Surrogate-model predictions

ML-estimated r2SCAN+rVV10 run on Al(111)/LiGaO2(010) stack (remark: this method failed a lab check: a work of adhesion's change between two substrates) finished: ideal work of separation (W_sep) = 1.53 J/m²